Estimates, from a fitted model

ML-estimated formation enthalpy [eV/atom]:
PPbBr3Cl2 is -0.79
Er3Zn22 is -0.29
DyCd2 is -0.38
Fe4C3 is 0.07
ZnBeSSe is -1.0
HfAl2.63Zn0.37 is -0.42
LaZrF7 is -4.2
HNO2 is -0.35
rhenium(IV) bromide (ReBr4) is -0.47
Se0.09S2.91Pd0.02Cl is -0.14
Rb2NbCoWO7 is -2.3
Pr0.8Nd0.2CoO2.992 is -2.6
Ba2Sr2NiAs6 is -1.0
SiCd is 0.09
Sr7C3 is -0.03
PrBi3Se3Br6 is -1.0